Estimated by a model fitted to DFT

We ran ML-HSE06 on the (Sb<sub>Si</sub> + F<sub>i</sub>) complex in 4H-carborundum (remark: shallow levels aren't counted) and found that its (2+/0) charge transition level above the VBM is 0.41 eV.